Estimates, from a fitted model

For each compound: ML-estimated total thermal conductivity [W/(m K)]; ML-estimated shear modulus μ [GPa]
BaCu₂GeTe₄ = 1.04 18.0
Ca2.88Fe0.09Mn0.03Al1.95C0.05Ge3O12 = 4.87 87
KAg₉Te₅ (potassium silver telluride) = 0.211 11.9
Ti₀.₉₃Mo₀.₀₇C₀.₉₈ (titanium molybdenum carbide) = 32.1 194